Approximate values from a learned model for known or invented materials (not first-principles results):

ML-r²SCAN+rVV10 run on bilayer Ni5SnI2 (remark: this method failed a lab check) finished: work of separation = 0.359 J/m²
ML-HSE06 run on Au12SiO20 [I23, No. 197], O self-interstitial (remark: further charges may be stable) finished: transition level above valence band (0/-1) = 1.95 eV
ML-HSE06 + SOC run on Si1−xGex (x = 0.90625)/AlAs heterojunction, strained to GaAs (001) (remark: this method failed a lab check) finished: electron barrier from the first layer into the second = -0.05 eV
ML-r²SCAN+rVV10 run on NiAl(110)/ZnF2(110) stack (remark: this method failed a lab check) finished: work of separation = 0.74 J/m²
ML-r²SCAN+rVV10 run on La4BiPS2 [P2/m, No. 10], neutral Bi vacancy, Bi-rich regime finished: formation energy = 3.11 eV
ML-r2SCAN run on In [I4/mmm, No. 139], isolated Ti impurity finished: heat of solution from its element = 0.28 eV
ML-r2SCAN run on crystalline Zr3WC4/a-Al2O3, interfacial oxygen 4.5 nm⁻² (remark: a learned potential made the glass; this method failed a lab check) finished: effective work function = 3.88 eV
ML-r²SCAN+U run on Mg4NiO4(OH)2 [P-3, No. 147], H–Mg exchange defect, charge: 0 finished: energy to exchange two nearby atoms = 2.02 eV
ML-r2SCAN run on Ta9Zn(001) slab [Cmmm, No. 65] finished: surface energy = 2.29 J/m²
ML-r2SCAN run on Ba3Sc2IrO9 [Immm, No. 71] finished: hole mass = 2.77 m_e
ML-HSE06 + SOC run on InAs1−xSbx (x = 0.5)/ZnxCd1−xS (x = 0.3125) heterojunction, strained to AlP (001) (remark: this method failed a lab check) finished: electron barrier from the first layer into the second = 0.34 eV
ML-HSE06 on a learned potential's paths run on Na2PtCl4 [P4/mmm, No. 123], Na_i migration, ion charge: 1, path: the easiest finished: migration barrier = 0.44 eV
ML-r²SCAN+rVV10 run on Bi [R-3m], dilute Ga solute finished: heat of solution from its element = 0.59 eV
ML-r²SCAN+rVV10 run on melt-quenched amorphous (CaO)0.396(ZnO)0.385(HfO2)0.15(In2O3)0.07 (remark: a learned potential made the glass) finished: density = 5.46 g/cm³
ML-r2SCAN run on amorphous Al62Nb17Ti15Mo6 oxide (remark: a learned potential made the glass) finished: static dielectric constant = 13.8
ML-r²SCAN with HSE06 band edges run on Ca3Si8P14 [P21/c], Ca vacancy, in the growth that favours it most (remark: further charges may be stable) finished: formation energy with Fermi level in mid gap = 1.30 eV
ML-r2SCAN run on LaScO3(0001) slab [R-3, No. 148], from the bulk band edges finished: ionization potential = 3.38 eV
ML-HSE06 + SOC run on In0.8125Ga0.1875As0.6875P0.3125/In0.75Al0.25As on InP(001) (remark: this method failed a lab check) finished: electron barrier from the first layer into the second = 0.17 eV
ML-r2SCAN run on Ba7SrMgBe7F32 [Pnma, No. 62] (remark: without LO-TO splitting) finished: highest zone-center phonon frequency = 909 cm⁻¹
ML-HSE06 + SOC run on GaP/Si1−xGex (x = 0.875) heterojunction, strained to InP (001) (remark: this method failed a lab check) finished: hole barrier from the first layer into the second = -0.62 eV
ML-r2SCAN run on NbV2S [Fmm2, No. 42], V–Nb exchange defect, charge: 0 finished: energy to exchange two nearby atoms = 0.11 eV
ML-r²SCAN+rVV10 run on 1L-WSi2N4 contacted by Ca2N finished: unrelaxed work of separation = 0.77 J/m²
ML-r²SCAN with HSE06's shift run on melt-quenched amorphous As8Sb15Te55Se22 (at.%) (remark: a learned potential made the glass; this method failed a lab check) finished: predicted Tauc gap = 0.67 eV
an ML model of a dielectric-dependent hybrid + SOC run on PbSnO3/Ba0.5Pb0.5SnO3 on SrSnO3(001) (remark: this method failed a lab check) finished: hole barrier from the first layer into the second = 0.53 eV
ML-r²SCAN+rVV10 run on LaZrAsP [P4/nmm] finished: shear modulus = 55 GPa
ML-r²SCAN with HSE06's shift run on melt-quenched amorphous Ge18Sb36S46 (at.%) (remark: a learned potential made the glass; this method failed a lab check) finished: predicted Tauc gap = 0.84 eV
ML-r²SCAN+rVV10 run on 1L-α-In2Se3 (octahedral In down) contacted by CoSi2(111) finished: unrelaxed work of separation = 1.21 J/m²
ML-r2SCAN run on TiSb2–4H-SiC(000-1) interface finished: interface energy = 1.73 J/m²
ML-r²SCAN+U+rVV10 run on Rb2MnV2TeSe2O14 [P21] finished: formation energy = -1.72 eV per atom
ML-r2SCAN run on TmIn6S8 [R-3, No. 148] (remark: 4f levels left out) finished: predicted band gap = 0.00 eV
ML-r²SCAN with HSE06 band edges run on BaW2SeO9 [P2_1, No. 4], O vacancy, growth conditions most conducive to defect formation (remark: further charges may be stable) finished: formation energy with Fermi level in mid gap = 1.08 eV
an ML model of a learned potential run on melt-quenched amorphous (GeO2)0.919(Al2O3)0.081 finished: density = 3.12 g/cm³